Estimates, from a fitted model

compound | ML-estimated C33 [GPa]
Al₀.₉₃Sc₀.₀₇N, 332
F₁₄Ir₄Ni, 78
Yb₀.₀₉Lu₀.₉₁, 69
Ca17Tm16Zn8Hf4O57, 254
CO₃V, 165
PrAsS4, 69
ReB₁.₄P₀.₆, 639
Mg₀.₀₃₅Ti₀.₀₂₆₃Zr₀.₀₀₈₈Al₀.₉₃N, 330